At the ML-r2SCAN+rVV10 level, NaLiHfCl$_{6}$ (No. 111) shows a ρ$_{calc}$ of 3.21 g/cm3.
At the ML-r2SCAN+rVV10 shifted to the HSE06 gap level, C6H20N2O9Ga (P-1) shows an energy at which direct absorption first reaches 1 per micrometre of 7.00 eV.
According to ML-r2SCAN+rVV10, R-3 BaSnF6(10-10) on F-43m AlAs(110) has an interface dipole barrier of -0.66 eV.
At the ML-r2SCAN+rVV10 level, Sc(0001) on NbSi2(0001) (C40 structure) (remark: this method failed a lab check) shows an equilibrium wetting angle θ$_{eq}$ of 0 °.
At the ML-r2SCAN level, SrGd2MgO5 (Immm) shows a magnetization of 0.001 T.
According to ML-r2SCAN+rVV10 shifted to the HSE06 gap, Mn$_{14}$H$_{28}$N$_{12}$O$_{10}$ (No. 4) has a birefringence at 589 nm of 0.163.
At the ML-r2SCAN level, Bi$_{2}$TeO$_{4}$ (No. 130) shows an ionic part of the relative permittivity of 19.2.
According to ML-r2SCAN+rVV10 shifted to the HSE06 gap, BaSnHgP$_{2}$Se$_{6}$S (No. 1) has an absorption coefficient at 589 nm from direct transitions of 0.4 per μm.